Calculated results with some random noise added

compound; symmetry; system; functional; remark; result
β-gallia; -; S dopant on an O site complexed with a S dopant on an O site; approximate HSE06 hybrid DFT; -; binding energy (positive if they attract) (Fermi level at the conduction band's bottom) 0.01 eV
aluminium nitride (AlN); -; C dopant on a N site complexed with a Hf dopant on an Al site; approximate HSE06 hybrid DFT; -; binding energy (positive if they attract) (between neutral defects) 3.95 eV
gallium monoarsenide (GaAs); -; Be dopant on a Ga site complexed with a vacant Ga site; approximate HSE06 hybrid DFT; "Be_Ga–v_Ga(0) can rearrange into a lower defect; the host may rearrange around Be_Ga–v_Ga(0); Be_Ga–v_Ga can rearrange into a lower defect; v_Ga can rearrange into a lower defect"; binding energy (positive if they attract) (Be_Ga(-1) + v_Ga(0) + h⁺ → Be_Ga–v_Ga(0)) 0.07 eV
wurtzite ZnO; P63mc; Si on Zn's site next to a vacancy of O; approximate HSE06 hybrid DFT; -; binding energy (positive if they attract) (Si_Zn(+2) + v_O(0) → Si_Zn–v_O(+2)) -1.3 eV
InGaZnO4; P2/m; W on In's site next to a vacancy of Zn, an ordered alloy; approximate HSE06 hybrid DFT; W_In(+3) may not be converged; binding energy (positive if they attract) (W_In(+3) + v_Zn(-1) → W_In–v_Zn(+2)) 1.81 eV
tetragonal strontium titanium oxide; I4/mcm; Mg dopant on a Ti site complexed with a Sc dopant on a Ti site; approximate HSE06 hybrid DFT; "sensitive to the host's soft mode; the perfect host can distort, which the reference lacks"; binding energy (positive if they attract) (Fermi level at the conduction band's bottom) -0.42 eV
anatase (titanium(IV) oxide); -; Mg dopant on a Ti site complexed with an Y dopant on a Ti site; approximate HSE06 hybrid DFT; "the host may rearrange around Mg_Ti–Y_Ti(+1); a lower state of Mg_Ti–Y_Ti(+1) may be missing; the host may rearrange around Y_Ti(+1)"; binding energy (positive if they attract) (Mg_Ti(0) + Y_Ti(+1) → Mg_Ti–Y_Ti(+1)) 0.67 eV
alpha-quartz GeO2; P3121; Si on Ge's site next to Y on Ge's site; approximate HSE06 hybrid DFT; "Si_Ge–Y_Ge can rearrange into a lower defect; the host may rearrange around Si_Ge–Y_Ge(+1); Y_Ge can rearrange into a lower defect; the host may rearrange around Y_Ge(+1)"; binding energy (positive if they attract) (Si_Ge(0) + Y_Ge(+1) → Si_Ge–Y_Ge(+1)) -0.18 eV